According to ML-DFT (r2SCAN), Pt2Cr (I4/mmm, #139) has a bulk modulus of 219 GPa.